Estimates, from a fitted model

Assume the ML-estimated Debye temperature θ_D of tetragonal LaIr₂Si₂C (I4/mmm) is 240 kelvins.